| Formula | Symmetry | Case | Method | Remark | Result |
|---|---|---|---|---|---|
| Tl<sub>2</sub>MgB<sub>4</sub>O<sub>10</sub> | No. 14 | - | ML-r2SCANh | - | static ε<sub>r</sub> 12 |
| indium sesquitelluride (In<sub>2</sub>Te<sub>3</sub>) | No. 166 | (0001) slab | ML-r2SCAN+rVV10 | - | WF 5.6 eV |
| AlGaN<sub>2</sub>(000-1) contacted by Re | - | - | ML-r2SCAN meta-GGA | - | γ<sub>int</sub> 2.0 J/m2 |
| Ga<sub>7</sub>Al<sub>24</sub>WN<sub>32</sub> | No. 1 | - | ML-r2SCAN meta-GGA | - | high-frequency dielectric constant ε<sub>∞</sub> (r2SCAN) 4.9 |
| a-Si<sub>0.63</sub>Ti<sub>0.21</sub>Li<sub>0.16</sub>O<sub>1.76</sub> | - | - | ML-r2SCAN with HSE06's shift | a learned potential made the glass; this method failed a lab check | estimated Tauc band gap 4.7 eV |
| tungsten(IV) selenide (WSe<sub>2</sub>) | No. 194 | substitutional aluminum impurity at the selenium site (Al<sub>Se</sub>) | an ML model of the study of a defect (r2SCAN+rVV10, against HSE06's band edges) | further charges may be stable | defect formation enthalpy at mid-gap E<sub>F</sub> under the growth conditions most favourable to the defect 2.9 eV |
| amorphous Sb25Ge21Te54 | - | - | ML-r2SCAN+rVV10 | a learned potential made the glass | Young's modulus E 24 GPa |
| rhodium orthovanadate (RhVO<sub>4</sub>) | No. 35 | (001) slab | ML-BEEF-vdW, on RPBE's structures | - | BEEF-vdW nitrogen adsorption energy E<sub>ads</sub> 1.2 eV |
| FrHgInF<sub>6</sub> | No. 74 | - | ML-r2SCAN meta-GGA | - | m<sub>h</sub>* 2.4 mₑ |
| NaCu2YSn2 | P-3m1 | - | ML-r2SCAN meta-GGA | - | formation energy from the elements -0.4 eV per atom |
| MnV<sub>5</sub>Si<sub>3</sub>P<sub>3</sub>O<sub>24</sub> | No. 1 | vacancy-mediated manganese self-diffusion, ion charge: 2, path: the easiest | ML-HSE06 on a learned potential's paths | - | migration barrier 1.6 eV |
| GeTa<sub>2</sub>O<sub>7</sub> | No. 19 | - | ML-r2SCAN+rVV10 | - | formation energy from the elements -2.7 eV per atom |
| La<sub>2</sub>Ni<sub>4</sub>AgSn<sub>3</sub> | No. 115 | - | ML-r2SCAN meta-GGA | - | plasma energy 3.7 eV |
| cubic YPt<sub>3</sub>(111)/orthorhombic ZrSi(111) | - | - | ML-r2SCAN+rVV10 | this method failed a lab check | interfacial work of separation 3.8 J/m2 |
| Ni2Hf2GaAl3 | P4/mmm | (101) surface | ML-RPBE | - | RPBE adsorption energy of C 1.7 eV |
| Na<sub>2</sub>CaSe<sub>2</sub> | No. 166 | - | ML-r2SCAN+rVV10 | - | CBM effective mass 0.3 mₑ |
| a-Ta<sub>0.57</sub>Si<sub>0.29</sub>Al<sub>0.14</sub>O<sub>2.21</sub> | - | - | ML-r2SCAN+rVV10 | a learned potential made the glass | Young's modulus E 79 GPa |
| Fe5BiIr6 | C2/m | - | ML-r2SCAN meta-GGA | - | estimated band-gap energy 0.0 eV |
| TiCo<sub>6</sub>Mg | No. 225 | (311) slab | ML-r2SCAN meta-GGA | - | WF 4.1 eV |
| CsPbVS<sub>4</sub> | No. 11 | - | ML-DFT (PBEsol) | without LO-TO splitting | highest-frequency Γ mode without LO–TO splitting 491 cm⁻¹ |
| yttrium monoaluminate (YAlO<sub>3</sub>) | No. 73 | (111) slab, from the bulk band edges | ML-r2SCAN meta-GGA | - | ionization energy 6.6 eV |
| YZn<sub>3</sub>Au<sub>2</sub> | No. 26 | (110) slab | ML-r2SCAN meta-GGA | - | WF 4.0 eV |
| ordered La<sub>2</sub>W<sub>1.5</sub>Mo<sub>0.5</sub>O<sub>7</sub> | No. 12 | - | ML-r2SCAN+U | - | elastic shear modulus 75 GPa |
| La<sub>0.5</sub>Bi<sub>0.5</sub>Al<sub>0.5</sub>Sc<sub>0.5</sub>O<sub>3</sub>/BaZr<sub>0.75</sub>Ge<sub>0.25</sub>O<sub>3</sub> heterojunction on GdScO<sub>3</sub>(001) | - | - | an ML model of a dielectric-dependent hybrid + SOC | this method failed a lab check | valence-band edge of La<sub>0.5</sub>Bi<sub>0.5</sub>Al<sub>0.5</sub>Sc<sub>0.5</sub>O<sub>3</sub> above that of BaZr<sub>0.75</sub>Ge<sub>0.25</sub>O<sub>3</sub> 1.1 eV |